A fitted model's guesses for materials that may not exist (not calculations).

| compound | symmetry | theory | result |
|---|---|---|---|
| Ca₃Mg₇Ga₂ | R3̄m | ML-DFT (r2SCAN) | average interband contribution to Im(ε) in the 800–2500 nm range 50 |
| NaV₃O₇ | Pmmn | ML-r²SCAN+U | magnetization M 0.00 μB/atom |
| ScAuZn2 | F-43m | ML-DFT (r2SCAN) | Q_LSP (−ε′/ε″) at 633 nm 0.5 |
| CaLa3Mn | Pm-3m | ML-DFT (r2SCAN) | second-order elastic constant C11 50 GPa |